crystal, method, remark, result
amorphous HfO2 covered by Zr3Pb, ML-r2SCAN, a learned potential made the glass; this method failed a lab check, effective metal work function 3.53 eV
Pb(111) deposited on wurtzite-type ZnO(10−10), ML-r2SCAN+rVV10 with HSE06 band edges, -, ΦBn -0.05 eV